Surrogate-model predictions for known or invented materials (not simulated directly):

We ran ML-r2SCAN+rVV10 on rhombohedral Ag₃VSe₃S (R3m, #160) and found that its electron effective mass in the ab plane is 6 m_0.
We ran ML-r2SCAN shifted to the HSE06 gap on monoclinic Rb₂Na₂Eu₄As₂O₁₃ (C2/c, #15) and found that its Abbe number (νd) is 19.